Calculated results with some random noise added

SiC, vacancy-mediated Te_Si (V_Si partner) in charge state +1, 4H, unpaired electrons: 1
functional: approximate r2SCAN
rate-limiting migration barrier (within the (0 0 1) plane): 5.9 eV